# ML estimates

In8MgFe6RhO24 (Pm-3m) by ML-r2SCAN, quasi-harmonic to first order => mean linear thermal expansion at 300 K by r2SCAN 8.2 10⁻⁶/K